{"formula": "Pb3SI3Cl", "sg": "Pna21", "xc": "ML-r2SCAN+rVV10", "estimated slope of the minimum direct gap vs. ln(V/V_0) [eV]": 1.1}
{"formula": "K4Lu2Ti2Te9", "sg": "Cmc2_1", "xc": "ML-r2SCAN+rVV10", "estimated slope of the minimum direct gap vs. ln(V/V_0) [eV]": 1.5}
{"formula": "CsLiCrO4", "sg": "P6_3", "xc": "ML-DFT (r2SCAN)", "estimated slope of the minimum direct gap vs. ln(V/V_0) [eV]": -0.2}
{"formula": "Ge2SiN4", "sg": "R-3", "xc": "ML-DFT (r2SCAN)", "estimated slope of the minimum direct gap vs. ln(V/V_0) [eV]": -9.4}
{"formula": "cubic antiperovskite K3OI", "xc": "ML-r2SCAN+rVV10", "estimated slope of the minimum direct gap vs. ln(V/V_0) [eV]": -1.7}
{"formula": "ordered NaGe0.5Si0.5Te2", "sg": "Fmm2", "xc": "ML-r2SCAN+rVV10", "estimated slope of the minimum direct gap vs. ln(V/V_0) [eV]": 0.9}
{"formula": "RaSrF4", "sg": "P4/mmm", "xc": "ML-DFT (r2SCAN)", "estimated slope of the minimum direct gap vs. ln(V/V_0) [eV]": -3.6}
{"formula": "Cd2P2O7", "sg": "C2/m", "xc": "ML-DFT (r2SCAN)", "estimated slope of the minimum direct gap vs. ln(V/V_0) [eV]": -6.2}
{"formula": "Rb2MnNiF6", "sg": "P321", "xc": "ML-DFT (r2SCAN)", "estimated slope of the minimum direct gap vs. ln(V/V_0) [eV]": 1.8}
{"formula": "AgGaTe2", "sg": "Pna2_1", "xc": "ML-r2SCAN+rVV10", "estimated slope of the minimum direct gap vs. ln(V/V_0) [eV]": -3.7}
{"formula": "Cs2SnTeO6", "sg": "Pnn2", "xc": "ML-DFT (r2SCAN)", "estimated slope of the minimum direct gap vs. ln(V/V_0) [eV]": -5.6}
{"formula": "MgSe", "sg": "F-43m", "xc": "ML-r2SCAN+rVV10", "estimated slope of the minimum direct gap vs. ln(V/V_0) [eV]": -4.8}
{"formula": "AlTa3O9", "sg": "P-3", "xc": "ML-DFT (r2SCAN)", "estimated slope of the minimum direct gap vs. ln(V/V_0) [eV]": -1.6}
{"formula": "Sc2SnO5", "sg": "C2", "xc": "ML-r2SCAN+U", "estimated slope of the minimum direct gap vs. ln(V/V_0) [eV]": -5.7}
{"formula": "TiIn3O9", "sg": "Cc", "xc": "ML-r2SCAN+U", "estimated slope of the minimum direct gap vs. ln(V/V_0) [eV]": 0.0}
{"formula": "Pr3RhTe4", "sg": "P32", "xc": "ML-r2SCAN+rVV10", "remark": "4f levels left out", "estimated slope of the minimum direct gap vs. ln(V/V_0) [eV]": 0.6}
{"formula": "Ca2CrTa2O8", "sg": "P-1", "xc": "ML-r2SCAN+U", "estimated slope of the minimum direct gap vs. ln(V/V_0) [eV]": 6.4}
{"formula": "Ba2CrO4Cl", "sg": "Pbcm", "xc": "ML-r2SCAN+U", "estimated slope of the minimum direct gap vs. ln(V/V_0) [eV]": 0.1}
{"formula": "Zn(SCN)2", "sg": "C2/m", "xc": "ML-r2SCAN+rVV10", "estimated slope of the minimum direct gap vs. ln(V/V_0) [eV]": 0.9}
{"formula": "K2SbCl3F2", "sg": "P2/c", "xc": "ML-r2SCAN+rVV10", "estimated slope of the minimum direct gap vs. ln(V/V_0) [eV]": 0.8}
{"formula": "C12H6S2O4Sr", "sg": "Pmn2_1", "xc": "ML-r2SCAN+rVV10", "estimated slope of the minimum direct gap vs. ln(V/V_0) [eV]": 1.3}
{"formula": "K2(O2)F6", "sg": "Fmmm", "xc": "ML-r2SCAN+rVV10", "estimated slope of the minimum direct gap vs. ln(V/V_0) [eV]": 0.1}